Estimated by a model fitted to DFT

Q: What does surrogate r²SCAN+rVV10 give for P6/mmm YSi2(10-11) on Im-3m Nb(110)?
A: The work of separation per unit area is 3.44 J/m².

Task: estimate the surrogate r²SCAN+rVV10 result for a film of Fm3̄m Cu(111) on Pmmn Cu₃Al(021).
Answer: work of separation per unit area 3.43 J/m²

Q: What does surrogate r²SCAN+rVV10 give for a film of Pm3̄m Cu₃Au(100) on P4/nmm InBi(001)?
A: The work of separation per unit area is 1.29 J/m².

Q: What does surrogate r²SCAN+rVV10 give for a film of I4/mcm CuAl₂(110) on P6₃/mmc Al₅C₃N(0001) (remark: this method failed a lab check: work of separation)?
A: The work of separation per unit area is 1.12 J/m².

Q: What does surrogate r²SCAN+rVV10 give for a film of C2/m Nb₂Se(001) on Pm3̄m TmMg(100)?
A: The work of separation per unit area is 2.19 J/m².

Q: What does surrogate r²SCAN+rVV10 give for a film of P6₃/mmc RhTe(101̄0) on Pm3̄m HoRh(110)?
A: The work of separation per unit area is 2.23 J/m².

Task: estimate the surrogate r²SCAN+rVV10 result for Fm-3m ThN(100) on R-3m B6O(01-12) (remark: this method failed a lab check: work of separation).
Answer: work of separation per unit area 3.3 J/m²

Task: estimate the surrogate r²SCAN+rVV10 result for a film of R3̄m KLaS₂(101̄4) on Fm3̄m BaF₂(110).
Answer: work of separation per unit area 0.74 J/m²

Task: estimate the surrogate r²SCAN+rVV10 result for Fm-3m NbN(100) on R-3m Tl2O(0001) (remark: this method failed a lab check: work of separation).
Answer: work of separation per unit area 0.9 J/m²

Q: What does surrogate r²SCAN+rVV10 give for Zr(0001) on Si-ended Mo3Si(110) (A15 structure) (remark: this method has passed no lab check, and failed one on pairs that react)?
A: The interface separation energy is 4.11 J/m².

Q: What does surrogate r²SCAN+rVV10 give for a film of R3̄m Ti₈C₅(0001) on P6₃/mmc K₃Sb(0001) (remark: this method failed a lab check: work of separation)?
A: The work of separation per unit area is 0.73 J/m².

Task: estimate the surrogate r²SCAN+rVV10 result for a film of I4/mcm Ta₂B(101) on Pm3̄m HoTl(100).
Answer: work of separation per unit area 3.61 J/m²

Q: What does surrogate r²SCAN+rVV10 give for a film of P2₁/m PbTi₃O₇(001) on P6₃mc ZnO(0001)A?
A: The work of separation per unit area is 1.2 J/m².

Task: estimate the surrogate r²SCAN+rVV10 result for a film of Cmcm ScSi(001) on P4̄2₁m BaS₃(001) (remark: this method failed a lab check: work of separation).
Answer: work of separation per unit area 2.31 J/m²

Task: estimate the surrogate r²SCAN+rVV10 result for a film of Fd3̄m TiW(110) [bcc (110)] on Fm3̄m CdF₂(110) (remark: this method failed a lab check: work of separation).
Answer: work of separation per unit area 2.5 J/m²

Task: estimate the surrogate r²SCAN+rVV10 result for a film of Fm3̄m NaI(100) on R3̄m BaGeF₆(101̄0).
Answer: work of separation per unit area 0.2 J/m²

Q: What does surrogate r²SCAN+rVV10 give for a film of Fm3̄m LuS(100) on Fd3̄m LaNi₂(111)?
A: The work of separation per unit area is 1.34 J/m².

Q: What does surrogate r²SCAN+rVV10 give for Fd-3m ScNi2(110) on I4/mmm In(110)?
A: The work of separation per unit area is 2.82 J/m².

Task: estimate the surrogate r²SCAN+rVV10 result for a film of P6₃/mmc AuSn(0001) on Pm3̄m RuAl(110).
Answer: work of separation per unit area 2.72 J/m²

Q: What does surrogate r²SCAN+rVV10 give for Zn(0001) bonded to Si-ended W5Si3-type Mo₅Si₃(110) (remark: this method has passed no lab check, and failed one on pairs that react)?
A: The interface separation energy is 1.82 J/m².

Task: estimate the surrogate r²SCAN+rVV10 result for a film of P4/nmm ZrSiS(001) on R3̄m BaGeF₆(112̄0) (remark: this method failed a lab check: work of separation).
Answer: work of separation per unit area 0.38 J/m²

Task: estimate the surrogate r²SCAN+rVV10 result for a film of Fm3̄m TiN(100) on Fd3̄m LaRu₂(110).
Answer: work of separation per unit area 2.75 J/m²

Task: estimate the surrogate r²SCAN+rVV10 result for P63/mmc InSe(0001) on P42/nmc HfO2(101).
Answer: work of separation per unit area 0.29 J/m²

Task: estimate the surrogate r²SCAN+rVV10 result for a film of R3̄m PtTe(0001) on Pnma SnSe(100) (remark: this method failed a lab check: work of separation).
Answer: work of separation per unit area 0.44 J/m²